# Learned estimates of DFT results for possibly hypothetical materials

Task: estimate the ML-r²SCAN+rVV10 result for ThWSn₂ (101) in Pnma, orthorhombic.
Answer: surface formation energy 1.06 J m⁻²

Task: estimate the ML-DFT-r2SCAN result for BaAu₂GaAl (100) in P4/nmm, tetragonal.
Answer: surface formation energy 0.78 J m⁻²

Task: estimate the ML-DFT-r2SCAN result for LiPt₂Al (001) in P2₁, monoclinic.
Answer: surface formation energy 1.39 J m⁻²

Q: What does ML-r²SCAN+rVV10 give for PbSc₂Te₃Se (021) in Pnma, orthorhombic?
A: The surface formation energy is 0.52 J m⁻².

Q: What does ML-DFT-r2SCAN give for ordered ZnSiSb₀.₅P₁.₅ (131) in C2, monoclinic?
A: The surface formation energy is 0.83 J m⁻².

Task: estimate the ML-r²SCAN+rVV10 result for the (100) surface of AgIn3GaP3TeS in C2.
Answer: surface formation energy 0.69 J m⁻²

Q: What does ML-DFT-r2SCAN give for Na₃PtAg₂Ge₃ (101) in Pnma, orthorhombic?
A: The surface formation energy is 0.54 J m⁻².

Q: What does ML-DFT-r2SCAN give for Fe₁₇Mo₃TiO₃₅F (001) in P1, triclinic?
A: The surface formation energy is 0.81 J m⁻².

Q: What does ML-DFT-r2SCAN give for the (112) surface of V12Rh3Pt in Pmmm?
A: The surface formation energy is 2.98 J m⁻².

Task: estimate the ML-DFT-r2SCAN result for CaMnCdAs₂ (011̄2) in P3m1, trigonal.
Answer: surface formation energy 0.68 J m⁻²

Q: What does ML-DFT-r2SCAN give for Cu₃SnC (210) in Pm3̄m, cubic?
A: The surface formation energy is 0.85 J m⁻².

Task: estimate the ML-DFT-r2SCAN result for the (081) surface of Sr2Al2O5 in Pbam.
Answer: surface formation energy 1.20 J m⁻²

Task: estimate the ML-DFT-r2SCAN result for BaI₂ (310) in I4̄3m, cubic.
Answer: surface formation energy 0.19 J m⁻²

Q: What does ML-r²SCAN+rVV10 give for Rb₂Pu₂HfS₆ (100) in C2/m, monoclinic?
A: The surface formation energy is 0.48 J m⁻².

Q: What does ML-DFT-r2SCAN give for the (110) surface of PSiSe in P21/c?
A: The surface formation energy is 0.22 J m⁻².

Q: What does ML-DFT-PBEsol give for NbMoFeRu₃ZnSn (001) in P4/nmm, tetragonal?
A: The surface formation energy is 2.02 J m⁻².